Estimates, from a fitted model

# ML-estimated enthalpy of formation from the elements [eV/atom]; ML-estimated incompressibility [GPa]; ML-estimated Debye temperature [K]
FeI3 -0.30 12.8 120
NiFeS2 -0.54 84 338
TiCu2 -0.11 134 372
Tm2BaO4 (P1) -3.70 123 372
MoGa -0.18 185 414
LiReS4 -0.63 26.6 228
GdIO -2.96 38.1 199
Al4SiO4 -2.48 114 634